## AgFMoO$_3$ [P2$_1$/m]
ML-r²SCAN + spin-orbit coupling results
valence spin splitting coefficient α: 0.0000 eV Å